Estimates for ideal, clean interfaces

the interface between Cu(111) and HfO2(001) (tetragonal zirconia type) was studied in estimated r²SCAN+rVV10 (remark: this method failed a lab check: a work of adhesion's change between two substrates), where its interfacial cleavage energy equals 0.8 J/m^2.
tetragonal Nb5Ge3(101) with a tetragonal Hf5Te4(100) overlayer was studied in estimated r²SCAN+rVV10, where its work of separation (WoS) equals 1.7 J/m^2.
Within estimated r²SCAN+rVV10, tetragonal SnO(001) with an ilmenite-type CaSnO3(10-14) overlayer is found to have a work of separation (WoS) of 0.5 J/m^2.
cubic AlAs(111)A with a cubic Ba3SnO(111) overlayer was studied in estimated r²SCAN+rVV10 (remark: this method failed a lab check: work of separation), where its work of separation (WoS) equals 1.7 J/m^2.